These calculated values have been blurred a little, so none is exact

* bulk hexagonal BN, nearest-neighbour pair of Be occupying one B site and a vacancy left by a missing N atom: approximate HSE06 defect-pair binding energy for Be_B(0) + v_N(+1) + h⁺ → Be_B–v_N(+2) 2.58 eV
* β-Ga2O3 (C2/m), nearest-neighbour pair of substitutional N on the O site and Mg at a site normally held by Ga: approximate HSE06 binding energy (positive if they attract) (Fermi level at the host's own trapped hole's level) 1.29 eV
* β-Si3N4, C_N-Mg_Si complex: approximate HSE06 (remark: C_N–Mg_Si can rearrange into a lower defect) neutral binding energy 1.99 eV
* C, mobile interstitial Co with charge +1, diamond-cubic, unpaired electrons: 2: approximate HSE06 kinetic barrier to long-range diffusion (in all three dimensions) 1.25 eV
* ZnS, Ni(i) in the 0 charge state, zinc-blende: approximate r2SCAN activation energy for migration (in all three dimensions) 0.66 eV
* ZnSe, S_Se–V_Se pair carrying total charge 0, zinc-blende: approximate HSE06 rate-limiting migration barrier (in all three dimensions) 2.58 eV
* monoclinic HfO2, C substituting for O paired with a S atom occupying an O site: approximate HSE06 (remark: a level of C_O–S_O may be missing) +2/+1 level relative to the VBM 2.78 eV
* wurtzite AlN (P63mc), complex of the aluminum vacancy and a hydrogen atom at an interstitial site: approximate HSE06 (remark: v_Al can rearrange into a lower defect) neutral-state association energy 6.1 eV
* m-ZrO2, Mg on Zr's site next to interstitial F: approximate HSE06 (remark: Mg_Zr–F_i can rearrange into a lower defect; F_i can rearrange into a lower defect) fixed-charge binding energy (q = -3) -0.48 eV
* 4H-SiC (P63mc), interstitial C atom immediately neighbouring interstitial F: approximate HSE06 (remark: the host may rearrange around C_i–F_i(0)) complex binding energy for total charge 0 1.81 eV
* bulk 2H-WSe2, vacancy of W next to interstitial H: approximate HSE06 depth of the 0/-1 level below the CBM 0.94 eV
* wurtzite GaN (P63mc), substitutional manganese on the gallium sublattice next to a V_Ga vacancy: approximate HSE06 location of ε(-1/-2) above the valence band edge 1.5 eV
* α-Al2O3, nearest-neighbor pair of Mg substituting for Al and Ge replacing an Al atom: approximate HSE06 complex binding energy for total charge +1 0.11 eV
* orthorhombic Si2N2O, Cr interstitial carrying total charge +1, unpaired electrons: 5: approximate r2SCAN energy barrier for diffusion (excluding formation) (along [0 0 1]) 0.13 eV
* zinc-blende InP, first-neighbour pair formed by a single H interstitial and one O atom in place of a host P atom: approximate HSE06 binding energy for O_P(+1) + H_i(+1) → O_P–H_i(+2) 0.67 eV
* HfZrO4 (Pc), Al on Hf's site next to W on Hf's site, an ordered alloy: approximate HSE06 0/-1 thermodynamic level (from VBM) 3.23 eV
* c-Si, Sb_Si-Te_Si pair: approximate HSE06 defect-pair binding energy for Sb_Si(+1) + Te_Si(+2) → Sb_Si–Te_Si(+3) -1.35 eV
* hexagonal La2O3 (P-3m1), Si-on-La substitution adjacent to a vacancy left by a missing La atom: approximate HSE06 (remark: the host may rearrange around Si_La–v_La(0); Si_La–v_La can rearrange into a lower defect; the host may rearrange around v_La(0)) neutral-state association energy 3.52 eV
* α-SnO (P4/nmm), Ga on Sn's site next to K on Sn's site: approximate HSE06 defect-pair binding energy for Ga_Sn(-1) + K_Sn(-1) → Ga_Sn–K_Sn(-2) -0.07 eV
* In2O3 (Ia-3), diffusing Mn interstitials carrying total charge +3, bixbyite, unpaired electrons: 4: approximate r2SCAN (remark: r2SCAN's barrier changed by +0.40 eV from the smaller supercell to the larger, so it may not be converged in the cell's size) energy barrier for diffusion (excluding formation) (in all three dimensions) 1.22 eV
* alpha-quartz SiO2 (P3221), C_O substitution paired with substitutional zirconium on the silicon sublattice: approximate HSE06 neutral-state association energy -0.75 eV
* YOF, +2 state of Ca in interstitial configuration, rhombohedral: approximate r2SCAN (remark: In r2SCAN the search met a form with two or more host atoms on other elements' sites, 2.2 eV under the path's top) hopping barrier for long-range diffusion (in all three dimensions) 3.66 eV
* In0.5Ga0.5As, with In and Ga in alternate (001) planes (the real alloy is mostly random), nearest-neighbour pair of the Si_Ga substitutional defect and the In monovacancy: approximate HSE06 (remark: Si_Ga–v_In can rearrange into a lower defect; v_In can rearrange into a lower defect) binding energy of the 0 complex 0.67 eV
* 2H-MoS2, vacant Mo site: approximate HSE06 (remark: v_Mo(-3) may not be converged) location of ε(-2/-3) above the valence band edge 1.87 eV
* ZrSiO4 (I41/amd), nearest-neighbor pair of F on the O site and a F_O substitution: approximate HSE06 binding energy for E_F pinned at the valence band's top -0.4 eV
* rock-salt MgO, Sc substituting for Mg next to F on the O sublattice: approximate HSE06 reaction energy gain for F_O(+1) + Sc_Mg(0) + e⁻ → F_O–Sc_Mg(0) 0.21 eV
* cubic Sc2O3 (Ia-3), F_O-Zr_Sc complex: approximate HSE06 complex binding energy for total charge +1 0.42 eV
* Ge, H in interstitial configuration, q = -1, diamond-cubic: approximate HSE06 rate-limiting migration barrier (in all three dimensions) 0.74 eV
* crystalline InGaZnO4, with Ga and Zn ordered in rows, complex of the Ga monovacancy and the Hf-on-In substitution at nearest-neighbour separation: approximate HSE06 (remark: Hf_In–v_Ga can rearrange into a lower defect) -1/-2 level, VBM-referenced 1.77 eV
* SiGe, ordered as zinc blende (the real alloy is random), P-on-Si substitution paired with F at an interstitial site at nearest-neighbour distance: approximate HSE06 (remark: P_Si(+1) can rearrange into a lower defect; F_i can rearrange into a lower defect) binding energy (attraction positive) for P_Si(+1) + F_i(-1) → P_Si–F_i(0) 0.86 eV
* zinc-blende GaAs, nearest-neighbour pair of As substituting for Ga and one Ga atom in place of a host As atom: approximate HSE06 thermodynamic +1/0 level above the valence band 0.02 eV
* rhombohedral LaAlO3 (R-3c), vacancy of La next to interstitial H: approximate HSE06 binding energy (positive if they attract) (Fermi level at the conduction band's bottom) 0.45 eV